Estimated by a model fitted to DFT

{"formula": "Pnma CsPbBr3(010) on Fm-3m Rb2Se(110)", "xc": "surrogate r2SCAN+rVV10", "work per unit area to separate the interface into two free surfaces [J/m²]": 0.66}
{"formula": "film of P6₃/mmc Sr(101̄0) on Pca2₁ HfO₂(100)", "xc": "surrogate r2SCAN+rVV10", "remark": "this method failed a lab check: work of separation", "work per unit area to separate the interface into two free surfaces [J/m²]": 1.21}
{"formula": "R-3m Sb2Te3(0001) on R-3m YOF(0001)", "xc": "surrogate r2SCAN+rVV10", "work per unit area to separate the interface into two free surfaces [J/m²]": 0.24}
{"formula": "Ir(001)/MgAl₂O₄(001)", "xc": "surrogate r2SCAN+rVV10", "remark": "this method failed a lab check: a work of adhesion's change between two substrates", "reversible work per unit area to separate the interface into two free surfaces [J/m²]": 1.07}
{"formula": "film of Cmcm ZrTe₅(010) on P3̄m1 Co₂AlSi₂(0001)", "xc": "surrogate r2SCAN+rVV10", "work per unit area to separate the interface into two free surfaces [J/m²]": 0.6}
{"formula": "I-42d ZnCN2(110) on P63/mmc CuScO2(11-22)", "xc": "surrogate r2SCAN+rVV10", "work per unit area to separate the interface into two free surfaces [J/m²]": 1.32}
{"formula": "CoAl(110)/V-terminated V₃Si(001)", "xc": "surrogate r2SCAN+rVV10", "remark": "this method has passed no lab check, and failed one on pairs that react", "reversible work per unit area to separate the interface into two free surfaces [J/m²]": 3.75}
{"formula": "P-3m1 MgI2(0001) on Fm-3m KH(110)", "xc": "surrogate r2SCAN+rVV10", "work per unit area to separate the interface into two free surfaces [J/m²]": 0.15}